Estimated by a model fitted to DFT

crystal  space group  case  functional  migration barrier [eV]
ZnSe  F-43m  Ta migration by the interstitial mechanism, zinc-blende, charge +3  ML-r2SCAN meta-GGA  1.33